Neural-network predictions for real and hypothetical materials

At the ML-r²SCAN level, Li4RuO4 [P1, no. 1] shows a ΔHf of -1.79 eV atom⁻¹.